These calculated values have been blurred a little, so none is exact.

The table lists the approximate HSE06 complex binding energy (isolated defects minus complex) for Nb_W^{1-} + H_i^{1+} ⇌ (Nb_W–H_i)^{0} for Nb on W's site next to interstitial H in 2H-WSe2 (P63/mmc) as 0.2 eV.
The charge-state transition level (0/2−) under the CBM obtained with approximate HSE06 for S substituting for O complexed with a native O interstitial in alpha-quartz SiO2 (P3221) is 2.63 eV.
We consider the orthorhombic MoP2(010)/orthorhombic Zn2PN3(100) contact (remark: this method failed a lab check: a barrier's change between two metals on one substrate), for which the approximate r2SCAN+rVV10 with HSE06 band edges electron barrier height is about 2.37 eV.
Modelling ZrSSe on MoSi2N4 (remark: this method failed a lab check: barrier for holes) with approximate r2SCAN+rVV10 with HSE06 band edges, one finds that the valence band discontinuity ΔEv (positive if higher in MoSi2N4) is about 0.5 eV.
System: Se in place of Si at the interface of GaP on Si(001) (1.69×10¹⁴ per cm²); functional: approximate HSE06; energy change on moving the impurity from the main interface site to a substitutional site in the silicon interior: about 0.15 eV.
Applied to ML TiS3 supported on TiN(100), approximate r2SCAN+rVV10 gives the unrelaxed separation energy per unit area as about 1.17 J/m^2.
The approximate r2SCAN with HSE06 band edges value of the electron barrier height for GdSi on Si(001), with segregated Ba (remark: this method failed its lab check; 4f levels left out) is -0.1 eV.
The approximate HSE06 segregation energy from bulk Si0.75Ge0.25 for B incorporated on Ge or Si sites at the boundary between the Si0.75Ge0.25 layer and the underlying Si(001) (1.69×10¹⁴ atoms/cm²) (remark: the alloy is an ordered stand-in) is 0.08 eV.
Within the approximate r2SCAN approximation, the lowest total energy found for defects 3.57 Å apart minus that of the nearest pair in the +1 charge state for F substituting for O complexed with Sn substituting for Hf in baddeleyite-type HfO2 takes the value -0.2 eV.
What does approximate HSE06 give for the complex binding energy (isolated defects minus complex) for EF at the CBM of Cd substituting for Ga complexed with O substituting for N in wurtzite GaN (P63mc)? 1.15 eV.
The value we adopt for the approximate HSE06 complex binding energy (isolated defects minus complex) for neutral defects of N substituting for O complexed with a vacant O site in cubic Sc2O3 (Ia-3) is 2.22 eV.
The approximate r2SCAN data give the metastable acceptor ionization energy (0/1−) for Ge substituting for Al complexed with La substituting for Al in alpha-Al2O3 as 4.4 eV.
Checked the approximate HSE06 charge-state transition level (3−/4−) referenced to the VBM for W on Hf's site next to a vacancy of Hf in monoclinic HfO2 (P21/c) (remark: W_Hf–v_Hf(-4) may not be converged; W_Hf–v_Hf can rearrange into a lower defect) and got about 4.8 eV.
For Fd-3m Ge(100) on Fd-3m ZnGa2O4(100), we find the approximate r2SCAN+rVV10 with HSE06 band edges valence band discontinuity ΔEv (positive if higher in Ge) to be about 3.56 eV.
